Estimates for ideal, clean interfaces

orthorhombic Ru4Si3(001) deposited on cubic hafnium nitride (100) / ML-estimated r²SCAN+rVV10 / ideal work of separation (W_sep) 3.17 J m⁻²
yttrium(0001) on calcium zirconate (001) / ML-estimated r²SCAN+rVV10 (remark: this method failed a lab check: a work of adhesion's change between two substrates) / separation work 1.79 J m⁻²
orthorhombic Pd3S(001) deposited on pyrochlore lanthanum zirconate (110) / ML-estimated r²SCAN+rVV10 (remark: this method failed a lab check: work of separation) / ideal work of separation (W_sep) 0.87 J m⁻²
cubic lanthanum monoselenide (100) deposited on cubic titanium nitride (100) / ML-estimated r²SCAN+rVV10 / ideal work of separation (W_sep) 1.08 J m⁻²
rhombohedral LaCuO3(01-12) deposited on monoclinic hafnium tritelluride (001) / ML-estimated r²SCAN+rVV10 / ideal work of separation (W_sep) 0.67 J m⁻²
cubic barium zirconate (100) deposited on zircon-type zirconium silicate (100) / ML-estimated r²SCAN+rVV10 / ideal work of separation (W_sep) 1.01 J m⁻²
AlB2-type ytterbium disilicide (10-11) deposited on hexagonal magnesium diboride (10-11) / ML-estimated r²SCAN+rVV10 / ideal work of separation (W_sep) 1.82 J m⁻²
B20 PdGa(110) deposited on hexagonal rhenium(10-11) / ML-estimated r²SCAN+rVV10 / ideal work of separation (W_sep) 3.93 J m⁻²
hexagonal technetium(0001) deposited on hexagonal vanadium diboride (10-12) / ML-estimated r²SCAN+rVV10 / ideal work of separation (W_sep) 4.68 J m⁻²
monoclinic Hf2Te(001) deposited on hexagonal pentatitanium trisilicide (10-10) / ML-estimated r²SCAN+rVV10 / ideal work of separation (W_sep) 2.56 J m⁻²
hexagonal magnesium diboride (0001) deposited on tetragonal tantalum arsenide (101) / ML-estimated r²SCAN+rVV10 / ideal work of separation (W_sep) 3.69 J m⁻²
L10 platinum manganese (101) deposited on orthorhombic lanthanum gallate (110) / ML-estimated r²SCAN+rVV10 (remark: this method failed a lab check: work of separation) / ideal work of separation (W_sep) 1.33 J m⁻²
C15 PrMg2(100) deposited on C15 YNi2(111) / ML-estimated r²SCAN+rVV10 / ideal work of separation (W_sep) 2.57 J m⁻²
cubic ScPt(110) deposited on trigonal CuScS2(11-20) / ML-estimated r²SCAN+rVV10 (remark: this method failed a lab check: work of separation) / ideal work of separation (W_sep) 1.38 J m⁻²
cubic titanium cobalt antimonide (110) deposited on cubic sodium bromide (110) / ML-estimated r²SCAN+rVV10 / ideal work of separation (W_sep) 1.06 J m⁻²
F-43m InSb(100) on Pnnm OsSb2(101) / ML-estimated r²SCAN+rVV10 / ideal work of separation (W_sep) 1.49 J m⁻²